Lab notebook, p. 12: Y6CdAl7Fe2Ge4, ML-estimated Young's modulus = 169 GPa
Lab notebook, p. 12: Ni₃.₀₄Al₀.₄₁₃₆Ga₀.₄₆₆₄Ta₀.₀₈, ML-estimated Young's modulus = 192 GPa